compound	space group	case	functional	remark	result
Ga0.5625Al0.4375As/In0.1875Ga0.8125As0.75P0.25 heterojunction, pseudomorphic on Ge(001)	-	-	ML-HSE06 + SOC	this method failed a lab check	electron barrier from the first layer into the second -0.40 eV
Nd2ZnGe2	P4/mbm, #127	neutral vacancy on the Zn sublattice, Zn-rich regime	ML-DFT (r2SCAN)	-	defect formation energy 1.03 eV
cubic CoGa(110) on top of tetragonal BaTiO3(110)	-	-	ML-r²SCAN+rVV10 with HSE06 band edges	this method failed a lab check	electron barrier 0.09 eV
Cs2Te3	Cmc21, #36	diffusion of interstitial Cs, ion charge: 1, path: the easiest	ML-HSE06 on a learned potential's paths	-	migration barrier 0.18 eV